Estimates from a network trained on simulations for materials that may not exist (not first-principles results)

tetragonal K7Nb2SnSe2Br16 (space group #115)
functional: ML-r²SCAN+rVV10 shifted to the HSE06 gap
onset of direct absorption at 1 per μm: 1.41 eV

tetragonal Ca2Rh2Ge (space group #141)
functional: ML-r2SCAN
lowest plasma frequency: 1.87 eV

tetragonal Mn2CoRu (space group #123)
functional: ML-r2SCAN
log moment slope with log volume: 0.74

Sc2Pt/SiGe(110) interface
functional: ML-r²SCAN with HSE06 band edges
remark: this method failed a lab check
hole barrier: 0.52 eV

monoclinic Ca3SeO6 (space group #14)
functional: ML-r2SCAN
vibrational free energy (1000 K): -204 meV/atom

Cl2SeS2 (space group Cc)
functional: ML-r²SCAN+rVV10
net magnetic moment: 0.000 μB per atom

tetragonal Zr4CuAu (space group #123)
functional: ML-r2SCAN
elastic constant (C33): 150 GPa

orthorhombic Er4Lu6Sn5S20 (space group #47)
functional: ML-r²SCAN and r²SCAN+rVV10
refractive index: 2.85